Machine-learning estimates, not calculations

* Nd2O2S (0001) [P-3m1]/Ba2ZrS4 (001) [I4/mmm] interface: ML-predicted r2SCAN+rVV10 interfacial work of separation 0.62 J/m²
* Fm-3m TbAs(100) on Fm-3m Pt(111): ML-predicted r2SCAN+rVV10 interfacial work of separation 2.89 J/m²
* ZrTe (10-10) [P-6m2]/CrB (010) [Cmcm] interface: ML-predicted r2SCAN+rVV10 interfacial work of separation 2.04 J/m²
* Cu (001) coating on MnP-structured NiGe (210): ML-predicted r2SCAN+rVV10 (remark: this method has passed no lab check, and failed one on pairs that react) interfacial work of separation 2.61 J/m²
* ScPt (110) [Pm-3m]/Ba3As2O8 (01-12) [R-3m] interface: ML-predicted r2SCAN+rVV10 (remark: this method failed a lab check: work of separation) interfacial work of separation 1.26 J/m²
* P6/mmm ScB2(0001) on Pnma PdGe(011): ML-predicted r2SCAN+rVV10 interfacial work of separation 3.05 J/m²
* Ti3Ge (101) [I-4]/ScPdSb (110) [F-43m] interface: ML-predicted r2SCAN+rVV10 (remark: this method failed a lab check: work of separation) interfacial work of separation 2.43 J/m²
* Pbcm TlF(100) on Pnma GdScO3(100): ML-predicted r2SCAN+rVV10 interfacial work of separation 0.61 J/m²
* BaTe (100) [Fm-3m]/RbDyS2 (0001) [R-3m] interface: ML-predicted r2SCAN+rVV10 interfacial work of separation 0.16 J/m²
* YB2 (10-10) [P6/mmm]/SnSe (100) [Pnma] interface: ML-predicted r2SCAN+rVV10 (remark: this method failed a lab check: work of separation) interfacial work of separation 1.86 J/m²
* Mo2N (100) [I41/amd]/CoSn2 (110) [I4/mcm] interface: ML-predicted r2SCAN+rVV10 interfacial work of separation 2.41 J/m²
* Im-3m Ta(111) on R-3m RbSmSe2(10-11): ML-predicted r2SCAN+rVV10 (remark: this method failed a lab check: work of separation) interfacial work of separation 1.31 J/m²